Calculated results with some random noise added

{"formula": "tetragonal SrTiO3", "case": "Sc_Ti-V_Sr pair", "xc": "approximate HSE06", "remark": "sensitive to the host's soft mode; the perfect host can distort, which the reference lacks", "binding energy when E_F lies at mid-gap [eV]": -0.18}
{"formula": "HfZrO4", "sg": "Pc", "case": "nearest-neighbor pair of the O vacancy and a Ga atom occupying a Hf site, an ordered alloy", "xc": "approximate HSE06", "energy lowering upon pairing, Ga_Hf(-1) + v_O(-2) → Ga_Hf–v_O(-3) [eV]": 1.11}